Estimates for ideal, clean interfaces

Compound  Functional  Work of separation [J/m²]
NaCl-type PaAs (100) on cubic MgAu (100)  ML-estimated r²SCAN+rVV10  1.84